Approximate values from a learned model for possibly hypothetical materials (not first-principles results):

[ML-r²SCAN with HSE06's shift] amorphous Si49N27B24 oxide (remark: a learned potential made the glass; this method failed a lab check): estimated E_Tauc = 5.3 eV
[ML-r²SCAN with HSE06's shift] amorphous Ge24Sb47Se29 (remark: a learned potential made the glass; this method failed a lab check): estimated E_Tauc = 0.3 eV
[ML-r²SCAN with HSE06's shift] amorphous 70.8HfO2·17.7ZrO2·4.2Ta2O5·7.3SiO2 (remark: a learned potential made the glass; this method failed a lab check): estimated E_Tauc = 5.2 eV
[ML-r²SCAN with HSE06's shift] amorphous 34.3GeO2·30.9PbO·24.3SiO2·10.5Ga2O3 (remark: a learned potential made the glass; this method failed a lab check): estimated E_Tauc = 4.2 eV